1. AgScO2(0001) (R-3m) grown on Si(100) (Fd-3m), fit 2: ML-r2SCAN+rVV10 with HSE06 band edges VBO (AgScO2 relative to Si) -1.07 eV
2. Bi2O3-SiO2-Nb2O5 glass (molar ratio 33.1:46.2:20.8): ML-r2SCAN+rVV10 (remark: a learned potential made the glass) Young's modulus of elasticity 58 GPa
3. Fm-3m NaBr(110) on C2/c Bi2Ti4O11(201): ML-r2SCAN+rVV10 with HSE06 band edges VBO (NaBr relative to Bi2Ti4O11) 0.30 eV
4. La2GaAs (lanthanum gallium arsenide) (space group Cmcm, orthorhombic), neutral La monovacancy, La-rich growth conditions: ML-r²SCAN formation enthalpy 3.52 eV
5. Sn3Ta2N4 (tin tantalum nitride) (space group P63/mmc, hexagonal), (0001)-oriented surface: ML-PBEsol vacuum work function 4.12 eV
6. TiMn2TeO7 (space group P-1, triclinic): ML-r²SCAN shear modulus μ 59 GPa
7. F-43m ScPtSb(110) on Fm-3m NdP(100): ML-r2SCAN+rVV10 with HSE06 band edges (remark: 4f levels left out) VBO (ScPtSb relative to NdP) 0.71 eV
8. ZnWO3F2 (space group Cmcm), Pr on Zn's site, in the growth that favours it most: ML-r2SCAN with HSE06 band edges (remark: further charges may be stable) E_form (EF at midgap) 0.08 eV
9. (Pa,Ga)Ox-inserted amorphous SiO2/HfO2 (inserted cations: 75% Pa, 25% Ga): ML-r²SCAN (remark: a learned potential made the glass; this method failed a lab check; the HfO2 is largely crystalline) shift in threshold voltage -0.133 V
10. YScMg2B2 (yttrium scandium magnesium boride) (space group P-4m2, tetragonal), (201)-oriented surface: ML-r²SCAN vacuum work function 3.29 eV
11. Be in Cu at 500 K: ML-r²SCAN free energy change per solute atom on segregation from the bulk to grain boundaries -0.41 eV
12. aluminium, Ni in dilute solid solution: ML-r²SCAN solution energy E_sol (elemental solute reference) -0.92 eV